crystal  symmetry  theory  estimated Eg^dir [eV]
B15H15ClCuN3  Cmc2_1  ML-r2SCAN+rVV10  2.15
WTiSn2O6  R3  ML-HSE06  1.61
LaMnInS3  Pnma  ML-HSE06  2.01
ThNi2S2  P3_221  ML-HSE06  1.11
CsRbGa6Si2Sb4  Pmn2_1  ML-HSE06  0.76
Ca2ZrGeO6  Fm-3m  ML-r²SCAN  4.83
BiScCl6  C2  ML-HSE06  4.85
Li5Cr3Te12F  P6_3  ML-r2SCAN+U  0.50
Ca3H16C14Br6O26  P212121  ML-r2SCAN+rVV10  3.50
NaTl2CuO2  Pnnm  ML-r2SCAN+rVV10  1.03
C10H16Cl5Ni3N4S2  C2/c  ML-r2SCAN+rVV10  1.44
BiAsTe3  Fdd2  ML-r2SCAN+rVV10  0.72
LiTaIrAl  F-43m  ML-r²SCAN  1.55
MgScCrNiCl10  R-3m  ML-r2SCAN+U+rVV10  2.68
Ca2LaUS6  P2_1/c  ML-HSE06  2.70
Cu2GeO4  I-4  ML-HSE06  3.50